# Values estimated by a neural network for materials that may not exist (not calculations)

Calculations on the point defect Cl_{O} in monoclinic AgSO₃F (silver fluorosulfate) (space group P2₁) with ML-HSE06 (remark: further charges may be stable) yield a (+/0) defect level above the top of the valence band of 1.51 eV.
With ML-r2SCAN+rVV10 with HSE06 band edges, we obtain for the point defect Br_{S} in orthorhombic SrY₂S₄ (space group Cmcm) (remark: further charges may be stable) a (+/0) defect level above the top of the valence band of 2.20 eV.
Calculations on the point defect F_{O} in monoclinic Ti₂ON₂ (space group C2/m) with ML-r2SCAN with HSE06 band edges (remark: further charges may be stable) yield a (+/0) defect level above the top of the valence band of 2.26 eV.
Calculations on the point defect Si_{P} in triclinic P (phosphorus) (space group P1̄) with ML-r2SCAN+rVV10 with HSE06 band edges (remark: further charges may be stable) yield a (+/0) defect level above the top of the valence band of 0.79 eV.